ML-DFT-r2SCAN predicts that Y<sub>2</sub>ScIr<sub>2</sub> intermetallic (P4/mbm, #127) has a resistivity times mean free path of 23.0 ×10⁻¹⁶ Ω m². ML-DFT-r2SCAN predicts that ThCd (I41/amd) has a resistivity times mean free path of 13.8 ×10⁻¹⁶ Ω m². ML-DFT-r2SCAN predicts that the yttrium hafnium nitride Y<sub>3</sub>HfN<sub>4</sub> (Pmn2<sub>1</sub>, #31) has a resistivity times mean free path of 37.2 ×10⁻¹⁶ Ω m². ML-DFT-r2SCAN predicts that CrS<sub>2</sub>Sb (R-3m, #166) has a resistivity times mean free path of 26.9 ×10⁻¹⁶ Ω m². ML-DFT-r2SCAN predicts that MnPt (Cmcm) has a resistivity times mean free path of 23.2 ×10⁻¹⁶ Ω m². ML-DFT-r2SCAN predicts that Ti2Cr3Mn (R-3m) has a resistivity times mean free path of 14.2 ×10⁻¹⁶ Ω m². ML-DFT-r2SCAN predicts that V2NiCu (Pmm2) has a resistivity times mean free path of 13.4 ×10⁻¹⁶ Ω m². ML-DFT-r2SCAN gives AcLaIn<sub>2</sub>Sn<sub>2</sub> intermetallic (P-3m1, #164) a resistivity times mean free path of 62.6 ×10⁻¹⁶ Ω m². ML-DFT-r2SCAN predicts that Nb<sub>4</sub>SiTe<sub>2</sub> (I4/mcm, #140) has a resistivity times mean free path of 24.7 ×10⁻¹⁶ Ω m². ML-DFT-r2SCAN predicts that Y<sub>3</sub>Mg<sub>3</sub>NiPt<sub>2</sub> intermetallic (P-62m, #189) has a resistivity times mean free path of 15.8 ×10⁻¹⁶ Ω m². ML-DFT-r2SCAN gives the barium copper silicide BaCu<sub>2</sub>Si<sub>2</sub> (P6<sub>3</sub>/mcm, #193) a resistivity times mean free path of 14.0 ×10⁻¹⁶ Ω m². ML-DFT-r2SCAN predicts that Al<sub>2</sub>AsBa<sub>2</sub>Ir (P4mm, #99) has a resistivity times mean free path of 28.6 ×10⁻¹⁶ Ω m².